{"formula": "P4/nmm PaAs2(001) on Fm-3m Li2Se(111)", "xc": "ML-r2SCAN+rVV10 with HSE06 band edges", "remark": "this method failed a lab check", "barrier height Φ_Bn [eV]": 2.82}
{"formula": "Al1 Ge1 Li1 S4", "sg": "I4̄", "case": "(100)-oriented surface", "xc": "ML-r2SCAN meta-GGA", "ionization potential (IP) [eV]": 6.56}